Task: estimate the ML-r2SCAN+rVV10 result for C2Br10F10As2Np2(110) surface (C2/c, monoclinic).
Answer: specific surface energy 0.16 J m⁻²

Task: estimate the ML-r2SCAN+rVV10 result for Fm-3m CeO2(110) on P63/mmc Ti(0001), fit 2 (remark: this method failed a lab check).
Answer: work of interfacial separation 3.82 J m⁻²

Task: estimate the ML-HSE06 hybrid DFT result for Mg on Ge's site in Sr2Ge (Fm-3m) (remark: further charges may be stable).
Answer: transition level ε(−/0) measured from the VBM 0.69 eV

Q: What does an ML model of a learned potential give for amorphous As29Sb29S28Se14?
A: The density ρ is 4.45 g cm⁻³.

Q: What does ML-r2SCAN+rVV10 give for a bilayer of HfOsSe4 (remark: this method failed a lab check)?
A: The interlayer separation energy is 0.335 J m⁻².

Task: estimate the ML-r2SCAN+rVV10 result for TiTc(100) deposited on Ba2TiSi2O8(110) (remark: this method failed a lab check).
Answer: work of interfacial separation 1.52 J m⁻²

Q: What does ML-r2SCAN meta-GGA give for VO(PO4) (Cc) (remark: without LO-TO splitting)?
A: The ω_max(Γ) is 1182 cm⁻¹.

Task: estimate the ML-r2SCAN meta-GGA result for non-crystalline zirconium-potassium-nitrogen (67 at.% Zr, 14 at.% K and 19 at.% N) (remark: a learned potential made the glass).
Answer: formation energy per atom -0.42 eV/atom

Q: What does ML-r2SCAN meta-GGA give for Ti4N (C2/m, monoclinic)?
A: The E_f is -0.85 eV/atom.

Q: What does ML-r2SCAN+rVV10 give for a bilayer of PdAsS (remark: this method failed a lab check)?
A: The interlayer separation energy is 0.458 J m⁻².

Q: What does ML-HSE06 hybrid DFT give for CsTlRe2O8 (P-3m1, trigonal)?
A: The estimated Eg is 5.07 eV.

Task: estimate the ML-r2SCAN+rVV10 result for Zr(0001) deposited on Sc2Si2O7(110) (remark: this method failed a lab check).
Answer: work of interfacial separation 1.73 J m⁻²